{"formula": "Mn₄Co₈C₃", "sg": "Pm-3m", "xc": "ML-r²SCAN", "plasma frequency [eV]": 2.61}
{"formula": "Ca₆Ac₃Sn₄Au₂", "sg": "Fm-3m", "xc": "ML-r²SCAN, from the Fermi surface", "mean plasma frequency [eV]": 1.62}
{"formula": "Ag₂Pd₁₄Se₉", "sg": "P2/m", "xc": "ML-r²SCAN", "plasma frequency [eV]": 2.23}
{"formula": "Sr₃Ca₃Mg₁₈Ag₂Pd₂", "sg": "Immm", "xc": "ML-r²SCAN", "plasma frequency [eV]": 4.03}
{"formula": "In₂GeAu", "sg": "Fm-3m", "xc": "ML-r²SCAN", "plasma frequency [eV]": 8.19}
{"formula": "Y₂In₄Ni₆Bi₂Ir", "sg": "P6/mmm", "xc": "ML-r²SCAN", "plasma frequency [eV]": 3.48}
{"formula": "Y₅Sb₃", "sg": "P4/mmm", "xc": "ML-r²SCAN", "plasma energy in r2SCAN [eV]": 2.91}
{"formula": "Zn₃Cd₂OsAu₂", "sg": "P-62m", "xc": "ML-r²SCAN", "plasma frequency [eV]": 4.89}